Machine-learning estimates, not calculations

With ML-estimated r²SCAN+rVV10, we obtain for monoclinic HgCdO2(100) deposited on PuBr3-type DyCl3(001) a separation work of 0.33 J m⁻².